Estimates, from a fitted model

For each compound: ML-estimated Poissons ratio; ML-estimated bulk modulus [GPa]; ML-estimated volume per atom [Å³ per atom]; ML-estimated Debye temperature [kelvin]
Hf3SiC2: 0.21 197 14.26 460
Mg6SiO8: 0.20 156 9.59 850
La2HoNbS7: 0.28 70 21.9 290
Mn-Al compound Mn₅Al₃ (P6₃/mcm): 0.22 119 13.42 500
Re-Rh compound Re₀.₈₇Rh₀.₁₃: 0.28 360 14.52 420
zinc zirconium cobalt antimonide (ZnZrCo₂Sb₂): 0.29 115 18.10 320
CaHf₀.₉₅Zr₀.₀₅B₂O₆: 0.29 130 11.22 530
HTaCN: 0.28 171 9.48 430
sodium praseodymium zinc telluride (NaPrZn₂Te₄): 0.29 30.7 29.4 180
Ag₂CaGeO₄: 0.40 86 14.03 230
titanium oxide (Ti₃O₂): 0.27 201 11.40 610
Hf2Mn3C4B: 0.25 202 10.41 480
barium silicide (Ba₁₄Si₁₉): 0.27 34.3 30.3 240
Ni₃OB₂: 0.33 203 8.72 480
Ba0.92Ni4Sb7.9Sn4.1: 0.27 80 23.6 260
Li₂Se₀.₉₅S₀.₀₅: 0.20 34.8 17.96 400
Mo-Nb-Ga compound MoNbGa: 0.28 206 15.86 400
Mo₅GeB₂: 0.28 272 12.71 480
ruthenium aluminum boride (Ru₂AlB₂): 0.26 218 10.48 570
CuZnGaSe3: 0.31 67 22.1 260
In1.7Sc0.3O3: 0.33 180 12.70 440
vanadium chloride (VCl₅): 0.27 9.5 26.2 170
Mn2Ga12Si2Rh2W9: 0.28 194 14.74 350
Zn₂Li₂GeO₅: 0.31 94 11.28 470
strontium selenide (SrSe₂): 0.27 47.0 28.1 230
niobium holmium lanthanum oxide (NbHo₂.₇₇La₀.₂₃O₇): 0.27 138 13.28 430
Ti6ScSiC4: 0.19 165 12.69 740
Y4AlN3: 0.21 125 16.91 500
nickel carbide (Ni₄C): 0.34 211 9.87 390
Li4Zr2I6O27: 0.23 56 12.77 360
La-Gd compound La₀.₇Gd₀.₃: 0.27 28.9 35.8 150
CuH₆ClN₂: 0.33 20.3 10.46 300